FrCu3SeS in P3m1 by ML-r2SCAN+rVV10 (remark: without LO-TO splitting) → highest phonon wavenumber at q = 0 (without LO–TO splitting) 394 cm-1
SrZr2O5 (strontium zirconium oxide) in Cmcm by ML-r²SCAN (remark: without LO-TO splitting) → highest phonon wavenumber at q = 0 (without LO–TO splitting) 750 cm-1
SrAgScSe3 (strontium silver scandium selenide) in Cmcm by ML-r²SCAN (remark: without LO-TO splitting) → highest phonon wavenumber at q = 0 (without LO–TO splitting) 229 cm-1
Sr3VSe5 in Pnma by ML-r2SCANh (remark: without LO-TO splitting) → highest phonon wavenumber at q = 0 (without LO–TO splitting) 362 cm-1
K4SnSiSe6 in P1 by ML-r2SCAN+rVV10 (remark: without LO-TO splitting) → highest phonon wavenumber at q = 0 (without LO–TO splitting) 419 cm-1
Fr9Rb7LiAg3F24 in P21 by ML-r²SCAN (remark: without LO-TO splitting) → highest phonon wavenumber at q = 0 (without LO–TO splitting) 469 cm-1
CsTlSeO3 in R3m by ML-r²SCAN (remark: without LO-TO splitting) → highest phonon wavenumber at q = 0 (without LO–TO splitting) 771 cm-1
Sr4B6O12Te in I-43m by ML-r²SCAN (remark: without LO-TO splitting) → highest phonon wavenumber at q = 0 (without LO–TO splitting) 1286 cm-1
Ba2CuScO4 (barium copper scandium oxide) in P4/mmm by ML-r²SCAN (remark: without LO-TO splitting) → highest phonon wavenumber at q = 0 (without LO–TO splitting) 701 cm-1
Al4Cd3In2F18 in Pm by ML-r2SCAN+U (remark: without LO-TO splitting) → highest phonon wavenumber at q = 0 (without LO–TO splitting) 679 cm-1
Si(SO4)2 in R-3 by ML-r2SCAN+rVV10 (remark: without LO-TO splitting) → highest phonon wavenumber at q = 0 (without LO–TO splitting) 1349 cm-1
CsGa2H3P2O10 in P21/c by ML-r²SCAN (remark: without LO-TO splitting) → highest phonon wavenumber at q = 0 (without LO–TO splitting) 3304 cm-1